Surrogate-model predictions

cadmium chloride (0001)/RbDyS2(10-14) interface by ML-predicted r2SCAN+rVV10 → work of separation 0.29 J m-2
C2/m NbAs2(001) on Im-3m Li(110) by ML-predicted r2SCAN+rVV10 → work of separation 2.49 J m-2
SrGeTeO6(11-22)/magnesium telluride (10-10) interface by ML-predicted r2SCAN+rVV10 → work of separation 1.01 J m-2
Ba2PdF6(100)/barium oxide (100) interface by ML-predicted r2SCAN+rVV10 → work of separation 0.59 J m-2
silver indium selenide (110)/lanthanum copper oxyselenide (100) interface by ML-predicted r2SCAN+rVV10 → work of separation 0.63 J m-2
NbBO4(110)/tantalum pentoxide (110) interface by ML-predicted r2SCAN+rVV10 → work of separation 0.75 J m-2
diplatinum silicide (101)/silicon(110) interface by ML-predicted r2SCAN+rVV10 (remark: this method failed a lab check: work of separation) → work of separation 2.88 J m-2
P-6m2 ZrTe(10-11) on I-43m Pd16S7(110) by ML-predicted r2SCAN+rVV10 → work of separation 3.17 J m-2